{"compound": "Pb2SeO", "space_group": "R-3m, no. 166", "system": "iodine-for-selenium substitution", "method": "ML-r²SCAN+rVV10 with HSE06 band edges", "remark": "further charges may be stable", "(0/+1) CTL above the VBM [eV]": 0.94}
{"compound": "MoSe2", "space_group": "P6_3/mmc, no. 194", "system": "praseodymium-for-molybdenum substitution", "method": "ML-HSE06", "remark": "further charges may be stable; 4f levels left out", "(-1/0) CTL above the VBM [eV]": 0.31}
{"compound": "FrSeO2F", "space_group": "P2_1/c, no. 14", "method": "ML-r2SCAN", "ε_∞ (r2SCAN)": 2.62}
{"compound": "Cd(SO2)2(AsF6)2", "space_group": "Fdd2, no. 43", "method": "ML-HSE06", "estimated E_gap [eV]": 5.42}
{"compound": "PtAlCl", "space_group": "P4_2/mmc, no. 131", "system": "(201) surface", "method": "ML-r²SCAN+rVV10", "specific surface energy [J m-2]": 0.55}
{"compound": "Sn2SeS", "space_group": "R3m, no. 160", "method": "ML-r²SCAN+rVV10", "compression modulus [GPa]": 30.1}
{"compound": "CdGaSb3", "space_group": "Pna2_1, no. 33", "method": "ML-r2SCAN", "formation energy [eV per atom]": -0.07}
{"compound": "TlNb6As3S5", "space_group": "P-6, no. 174", "system": "(20-21) surface", "method": "ML-r²SCAN+rVV10", "specific surface energy [J m-2]": 1.20}